Estimates, from a fitted model

Columns: ML-estimated electron work function [eV]; ML-estimated volume per atom [Å³ per atom]; ML-estimated bulk modulus K [GPa]; ML-estimated melting point [kelvin]; ML-estimated Debye temperature [K]
Co₀.₉₉Ta₃S₅.₈₂Te₀.₁₈ 4.82 17.5 93 1634 297
TlBi₀.₅₅Sb₀.₄₅Te₂ (space group R3̄m) 4.74 33 35.0 873 158
SrGe₆ 3.96 22 59 833 281
Cu₅Ge (space group P6̄2m) 4.64 12.3 131 1096 327
HgC₆N₅H₅O₂ (space group C2/c) 5.31 11.5 11.3 417 210
Ta₃Pt₄ 4.88 16.2 248 2342 275
Bi₁.₇PbSb₀.₃Te₄ (space group R3̄m) 5.09 33 38.6 884 157
Pr₀.₈Ce₀.₂B₅.₈₇ 2.54 10.2 170 2929 680